Estimates, from a fitted model

The ML-estimated band gap of Bi2HO4Y has a value of 2.4 eV.
Ta0.41W0.59 (RT): ML-estimated bulk modulus = 260 GPa
Using Cr2Li2S6Si? Its ML-estimated energy gap is 0.71 eV.
// B3Co4: ML-estimated volume per atom is 8.59 Å³
MgPRh3 | ML-estimated Debye θ | 300 K
Rb3V2Re2Os6O26 — ML-estimated Debye temperature: 290 K
The ML-estimated room-temperature thermal conductivity of GeS5Y2 is of order 1.2 W/(m K).
IIRC the ML-estimated band gap of AsCdO3 is around 3.84 electron-volts.